Compound & Symmetry & Theory & Effective mass of holes [mₑ] \\
\hline
CoFr2F6 & Fm-3m & ML-r2SCAN+U & 14.3 \\